ML-r2SCAN gives TiGe (Cmcm) a Debye temperature from the mean phonon frequency of 393 K.

ML-r2SCAN predicts that monoclinic Cu2La4O7 (C2/m, #12) has a Debye temperature from the mean phonon frequency of 492 K.

ML-r2SCAN+rVV10 gives PrCuSe2 (P21/c) a Debye temperature from the mean phonon frequency of 241 K.

ML-r2SCAN+rVV10 predicts that orthorhombic Sr9Ge12N10O6 (Pnma, #62) has a Debye temperature from the mean phonon frequency of 559 K.

ML-r2SCAN+U gives monoclinic CrBiCaO5 (P21/c, #14) a Debye temperature from the mean phonon frequency of 646 K.

ML-r2SCAN gives trigonal PdCl2O6 (P-31m, #162) a Debye temperature from the mean phonon frequency of 822 K.

ML-r2SCAN predicts that hexagonal Zr6GeGa2 (P-62m, #189) has a Debye temperature from the mean phonon frequency of 298 K.

ML-r2SCAN predicts that hexagonal Zn2NiZr6 (P-62m, #189) has a Debye temperature from the mean phonon frequency of 263 K.

ML-r2SCAN+rVV10 gives rhombohedral InBr3O9 (R-3, #148) a Debye temperature from the mean phonon frequency of 700 K.

ML-r2SCAN+rVV10 predicts that rhombohedral HgAsSb (R3m, #160) has a Debye temperature from the mean phonon frequency of 180 K.

ML-r2SCAN gives Zn3CrN4 (Pmn21) a Debye temperature from the mean phonon frequency of 744 K.

ML-r2SCAN+U predicts that orthorhombic NiNaBr3 (Pnma, #62) has a Debye temperature from the mean phonon frequency of 235 K.

ML-r2SCAN predicts that monoclinic PdCaLa2O6 (P21/c, #14) has a Debye temperature from the mean phonon frequency of 597 K.

ML-r2SCAN gives orthorhombic AgGeF3 (Pbca, #61) a Debye temperature from the mean phonon frequency of 384 K.

ML-r2SCAN predicts that tetragonal Tl3SbO3 (P-4, #81) has a Debye temperature from the mean phonon frequency of 372 K.

ML-r2SCAN predicts that tetragonal TaHf7YSi6 (P-4, #81) has a Debye temperature from the mean phonon frequency of 388 K.

ML-r2SCAN predicts that cubic Pt5Ta (F-43m, #216) has a Debye temperature from the mean phonon frequency of 223 K.

ML-r2SCAN+U gives triclinic Co2I3O12 (P-1, #2) a Debye temperature from the mean phonon frequency of 693 K.

ML-r2SCAN+rVV10 gives tetragonal AlScLi2Te4 (I-4, #82) a Debye temperature from the mean phonon frequency of 330 K.

ML-r2SCAN predicts that triclinic Mo2Cu3O9 (P-1, #2) has a Debye temperature from the mean phonon frequency of 699 K.

ML-r2SCAN+rVV10 predicts that Li3NpV2Se6 (P-1) has a Debye temperature from the mean phonon frequency of 320 K.

ML-r2SCAN+U gives montebrasite (LiAlPO5H) a Debye temperature from the mean phonon frequency of 1265 K.

ML-r2SCAN+rVV10 gives rhombohedral GaScS2 (R-3m, #166) a Debye temperature from the mean phonon frequency of 349 K.

ML-r2SCAN gives tetragonal LuSb2O4Cl (P4/mmm, #123) a Debye temperature from the mean phonon frequency of 536 K.